A fitted model's guesses (not simulated directly)

Crystal; Functional; Density ρ [g/cm³]
amorphous Se0.51Sb0.3Si0.11Ge0.08; an ML model of a learned potential; 4.58
amorphous Te87Sc13 oxynitride with 7% N; an ML model of a learned potential; 4.59
amorphous Si80Ta20 oxynitride with 23% N; an ML model of a learned potential; 3.54
amorphous Ga74La26 oxide; an ML model of a learned potential; 4.85